ML-DFT-r2SCAN gives a (10-1)-oriented Sr2PtMoO6 surface in P21/c a surface energy γ of 1.0 J/m^2.